Estimates for ideal, clean interfaces

tetragonal MnGa(001)/orthorhombic SiSe<sub>2</sub>(010) interface | ML-estimated r2SCAN+rVV10 (remark: this method failed a lab check: work of separation) | ideal work of separation (W<sub>sep</sub>) 1.61 J/m²
tetragonal Zr<sub>2</sub>Ni(211)/monoclinic NbSb<sub>2</sub>(001) interface | ML-estimated r2SCAN+rVV10 | ideal work of separation (W<sub>sep</sub>) 3.19 J/m²
P63/mmc C(0001) on P21/m Pt6Si5(001) | ML-estimated r2SCAN+rVV10 | ideal work of separation (W<sub>sep</sub>) 0.44 J/m²
cubic IrP<sub>3</sub>(100)/orthorhombic BaTiO<sub>3</sub>(100) interface | ML-estimated r2SCAN+rVV10 | ideal work of separation (W<sub>sep</sub>) 1.14 J/m²
Bi(0001) on top of fluorite-type CaF<sub>2</sub>(110) | ML-estimated r2SCAN+rVV10 (remark: this method failed a lab check: a work of adhesion's change between two substrates) | separation work 0.24 J/m²
CaCu5-type YCo<sub>5</sub>(11-21)/tetragonal MnAl(001) interface | ML-estimated r2SCAN+rVV10 | ideal work of separation (W<sub>sep</sub>) 4.16 J/m²
hexagonal Ta<sub>3</sub>AlC<sub>2</sub>(0001)/AlB2-type ThNi<sub>2</sub>(0001) interface | ML-estimated r2SCAN+rVV10 | ideal work of separation (W<sub>sep</sub>) 5.03 J/m²
Fm-3m Yb(100) on P63/mcm Nb5N6(10-10) | ML-estimated r2SCAN+rVV10 | ideal work of separation (W<sub>sep</sub>) 3.21 J/m²
ZrSi2-type HfGe<sub>2</sub>(010)/hexagonal Mg(0001) interface | ML-estimated r2SCAN+rVV10 | ideal work of separation (W<sub>sep</sub>) 1.96 J/m²
Fm-3m Al(100) on Fm-3m PmPo(100) | ML-estimated r2SCAN+rVV10 | ideal work of separation (W<sub>sep</sub>) 1.24 J/m²
sulvanite-type Cu<sub>3</sub>TaTe<sub>4</sub>(100)/orthorhombic SrHfO<sub>3</sub>(010) interface | ML-estimated r2SCAN+rVV10 | ideal work of separation (W<sub>sep</sub>) 0.9 J/m²
P6/mmm Li3N(10-10) on Fm-3m Rb2S(110) | ML-estimated r2SCAN+rVV10 | ideal work of separation (W<sub>sep</sub>) 0.37 J/m²
Sr(001) on top of rock salt-type NaCl(110) | ML-estimated r2SCAN+rVV10 (remark: this method failed a lab check: a work of adhesion's change between two substrates) | separation work 0.44 J/m²
B20 PdGa(100)/rhombohedral PdCoO<sub>2</sub>(01-15) interface | ML-estimated r2SCAN+rVV10 | ideal work of separation (W<sub>sep</sub>) 2.53 J/m²
hexagonal SrPd<sub>5</sub>(10-10)/B2 TiTc(100) interface | ML-estimated r2SCAN+rVV10 | ideal work of separation (W<sub>sep</sub>) 4.4 J/m²
tetragonal HfO<sub>2</sub>(100)/cubic RbCaF<sub>3</sub>(110) interface | ML-estimated r2SCAN+rVV10 | ideal work of separation (W<sub>sep</sub>) 1.57 J/m²